Approximate values from a learned model for real and hypothetical materials (not simulated directly).

With ML-r2SCAN, we obtain for amorphous Al47Si36Zr17 oxide (remark: a learned potential made the glass) an εs of 8.1.